However they are worded, all statements below give machine-learned estimates of the named method's results, not calculations or measurements. Some random noise has been added.

Note that the ML-predicted r2SCAN solute segregation energy (energy with the dopant at its preferred interface site less that with it in the semiconductor) for an interface between ScAs and Si(001) containing Se on the Si sublattice (remark: an idealized interface) is -2.1 eV.
Using ML-predicted HSE06, we find that the neutral-interstitial binding energy for the complex formed when an extra N atom between lattice sites joins a cluster of four In substituted next to a vacancy in germanium is 3.74 eV.
The ML-predicted r2SCAN relaxed film-substrate work of separation for a layer of Sb(0001) on a substrate of B-ended ScB2(11-21) (aluminium diboride structure) with a sheet density of 6.7e14 Cr atoms per cm² sandwiched between them (remark: not checked against measurements) is 1.78 J/m2.
As for the Mg-on-Ge substitution as a nearest neighbour of one Au atom in an interstitial position in germanium, the neutral-pair binding energy with ML-predicted HSE06 comes out at about 2.4 eV.
What does ML-predicted HSE06 give for the binding energy (energy released when two neutral defects form a neutral pair) of the nearest-neighbour configuration of an interstitial Li atom and a single Au interstitial in bixbyite In2O3? 1.4 eV.
The pair stabilization energy (energy saved by combining two neutral defects into a neutral complex) that ML-predicted HSE06 assigns to the first-neighbour pair formed by the Cd_Si substitutional defect and the Sn-on-Si substitution in silicon is 0.1 eV.
For the trap binding energy (last interstitial only, all species neutral, positive if trapped) of a single Au interstitial trapped by a monovacancy with two Bi substituted in its first shell in silicon, ML-predicted HSE06 yields 3.8 eV.
